Surrogate-model predictions

Q: What does surrogate r2SCAN+rVV10 give for Sc2Se3(001) on a CuCl(110) substrate?
A: The ideal work of separation is 0.9 J/m^2.

Q: What does surrogate r2SCAN+rVV10 give for Ta2C(01-11) on a Fe3Al2Si4(001) substrate?
A: The ideal work of separation is 4.1 J/m^2.

Task: estimate the surrogate r2SCAN+rVV10 result for Nb3Sn(100) on a LiZn(111) substrate.
Answer: ideal work of separation 2.3 J/m^2

Task: estimate the surrogate r2SCAN+rVV10 result for Au(111)/W-ended W2B(001) (remark: this method has passed no lab check, and failed one on pairs that react).
Answer: ideal work of separation 3.9 J/m^2

Task: estimate the surrogate r2SCAN+rVV10 result for LaBi(100) on a CaF2(111) substrate (remark: this method failed a lab check: work of separation).
Answer: ideal work of separation 0.5 J/m^2

Q: What does surrogate r2SCAN+rVV10 give for Ce(001)/ZrSiO4(100) (remark: this method failed a lab check: a work of adhesion's change between two substrates)?
A: The ideal work of separation is 1.7 J/m^2.

Task: estimate the surrogate r2SCAN+rVV10 result for LiO(10-10) on an AuI(001) substrate.
Answer: ideal work of separation 0.3 J/m^2

Task: estimate the surrogate r2SCAN+rVV10 result for RbIO3(11-20) on a TlBiTe2(10-14) substrate.
Answer: ideal work of separation 0.4 J/m^2

Task: estimate the surrogate r2SCAN+rVV10 result for P4/mmm TiAlN2(001) [rock salt (100)] on P63/mmc C(0001).
Answer: ideal work of separation 0.8 J/m^2

Task: estimate the surrogate r2SCAN+rVV10 result for Pm-3n Mo3Ge(110) on Pm-3m Pd3Sn(111).
Answer: ideal work of separation 3.7 J/m^2

Q: What does surrogate r2SCAN+rVV10 give for PtGe(001) on a Sn2S3(001) substrate (remark: this method failed a lab check: work of separation)?
A: The ideal work of separation is 0.6 J/m^2.

Task: estimate the surrogate r2SCAN+rVV10 result for WSi2(110) on a BaO2(001) substrate (remark: this method failed a lab check: work of separation).
Answer: ideal work of separation 2.3 J/m^2